Surrogate-model predictions

formula; symmetry; system; functional; result
diamond cubic Si; Fd-3m; Si atom at an interstitial site beside substitutional N on the Si sublattice; ML-estimated HSE06; energy gain upon N_Si(0) + Si_i(+1) → N_Si–Si_i(+1) 3.59 eV
monoclinic HfO2; P21/c; Br on O's site next to interstitial H; ML-HSE06; energy gain upon Br_O(-1) + H_i(-1) → Br_O–H_i(-2) 0.29 eV
α-quartz SiO2; P3221; P on Si's site next to Sb on Si's site; ML-HSE06; binding energy (positive if they attract) (P_Si(+1) + Sb_Si(+1) → P_Si–Sb_Si(+2)) -0.9 eV
4H-SiC; P63mc; complex of a Cl_C substitution and Ga at a C site; ML-predicted HSE06; complex binding energy for total charge +2 1.47 eV